Surrogate-model predictions

ML-predicted r²SCAN+rVV10 gives Fm-3m Pd(100) on P4/nmm PrOI(001) (remark: this method failed a lab check: work of separation) a work of interfacial separation of 0.74 J m⁻².
ML-predicted r²SCAN+rVV10 gives scandium trialuminide (100) covered by hexagonal cobalt (0001) a work of interfacial separation of 3.81 J m⁻².
ML-predicted r²SCAN+rVV10 predicts that GST (0001) covered by SmRh (111) (remark: this method failed a lab check: work of separation) has a work of interfacial separation of 2.11 J m⁻².
ML-predicted r²SCAN+rVV10 gives germanium (100) covered by iron diphosphide (101) a work of interfacial separation of 2.1 J m⁻².
ML-predicted r²SCAN+rVV10 gives gallium germanium telluride (0001) covered by LiPb (11-20) (remark: this method failed a lab check: work of separation) a work of interfacial separation of 0.34 J m⁻².
ML-predicted r²SCAN+rVV10 predicts that scandium trialuminide (111) covered by TiRu (100) has a work of interfacial separation of 4.26 J m⁻².
ML-predicted r²SCAN+rVV10 predicts that rhombohedral copper aluminum oxide (01-12) covered by nickel antimonide (10-10) (remark: this method failed a lab check: work of separation) has a work of interfacial separation of 0.46 J m⁻².
ML-predicted r²SCAN+rVV10 gives strontium selenide (100) covered by AuZn (110) (remark: this method failed a lab check: work of separation) a work of interfacial separation of 0.8 J m⁻².
ML-predicted r²SCAN+rVV10 gives magnesium aluminate (001) with a platinum (001) overlayer (remark: this method failed a lab check: a work of adhesion's change between two substrates) a work of separation (WoS) of 1.13 J m⁻².
ML-predicted r²SCAN+rVV10 predicts that I4/mmm TiH2(101) on I41/amd CaCrO4(110) (remark: this method failed a lab check: work of separation) has a work of interfacial separation of 1.23 J m⁻².
ML-predicted r²SCAN+rVV10 gives cobalt monoboride (210) covered by ThIr5 (10-10) a work of interfacial separation of 3.92 J m⁻².
ML-predicted r²SCAN+rVV10 predicts that GeAsSe (001) covered by zirconium (0001) (remark: this method failed a lab check: work of separation) has a work of interfacial separation of 2.54 J m⁻².